Estimates, from a fitted model

# ML-estimated average volume per atom [Å³]; ML-estimated bulk modulus [GPa]; ML-estimated highest optical phonon frequency [cm⁻¹]; ML-estimated melting point T_m [kelvins]; ML-estimated room-temperature thermal conductivity [W/(m K)]
Sm2Pt3Si5 is 17.11, 157, 417, 1900, 10.8
CsCd(ClO2)3 is 18.44, 21.8, 929, 590, 1.02
La2Li0.76Cu0.24O4 is 13.72, 113, 671, 1900, 2.50
Re0.5Mo0.5GaSi is 14.13, 183, 411, 1700, 16.8
V4Mn3MgO12 (Im-3) is 10.39, 177, 718, 1600, 2.82
CsZr2BiO6 is 15.34, 111, 752, 1800, 1.64
K6Li5HfV3O15 is 14.41, 43.8, 907, 1200, 1.46
MgV2H16C5Br2O9 is 10.57, 21.7, 3294, 610, 1.51
Sr15Br6N4O22 is 18.16, 51, 1262, 1400, 1.30
Ba2AlSbTe5 is 35.2, 30.3, 326, 1100, 0.480
Y2CdO4 is 14.94, 138, 593, 2200, 4.99
BaCa2Nb2O8 is 14.18, 94, 884, 1900, 1.52
Ce3Sn3Au8 is 21.7, 95, 174, 1300, 11.4
Rb2NaSc0.9876Mn0.0124F6 is 15.98, 42.5, 507, 1200, 1.80
NaV2Bi0.9La2.1O10 is 14.44, 84, 875, 1500, 1.37
NbV4AgO13 is 13.96, 83, 1009, 1200, 1.81
KLiZnV2O7 is 14.38, 37.3, 968, 1000, 1.77
RbMgTeClO4 is 18.17, 41.4, 819, 1200, 2.05
ZrMoO4 is 11.24, 209, 751, 2100, 5.2
P2Pb8S13 is 25.2, 30.3, 539, 1000, 0.62
BaFe1.9Dy0.1S2.26Se0.59 is 22.5, 44.1, 404, 1500, 1.31
C6.3Ag0.7H6BFO3 is 10.62, 15.0, 3508, 510, 1.69
Li2CoSe2O6 is 12.42, 50.1, 856, 930, 1.85
CsVS2O8 is 15.21, 24.7, 1286, 960, 2.10
Li6AsS5Cl is 18.76, 31.3, 506, 990, 1.66
MnBrO2 is 16.63, 34.4, 774, 890, 4.21
Ba2CaSrSb2O is 31.2, 41.3, 281, 1600, 0.87
Y4CdAs4S is 24.3, 66, 275, 2000, 2.13
Br5Si is 35.2, 7.1, 521, 270, 0.81
ScClSb is 25.0, 43.4, 288, 1100, 8.6
Rb2Ga7H5O14 is 11.91, 69, 2102, 1200, 2.88
K4Ti2PSe4F9 is 20.1, 22.4, 749, 790, 0.92